According to ML-r2SCAN+rVV10, amorphous As67Ag15K12Al6 oxide (remark: a learned potential made the glass) has a mass per unit volume of 4.42 g/cm³.
At the ML-r2SCAN+rVV10 level, Ga–P–Se glass (12 at.% Ga, 21 at.% P and 67 at.% Se) (remark: a learned potential made the glass) shows a mass per unit volume of 4.04 g/cm³.
According to ML-r2SCAN+rVV10, BSiTiOx glass (B:Si:Ti = 53:36:11) (remark: a learned potential made the glass) has a mass per unit volume of 2.17 g/cm³.
At the ML-r2SCAN+rVV10 level, silicon hafnium zirconium oxide glass (Hf/(Si+Hf+Zr) = 0.36, Zr/(Si+Hf+Zr) = 0.25) (remark: a learned potential made the glass) shows a mass per unit volume of 5.50 g/cm³.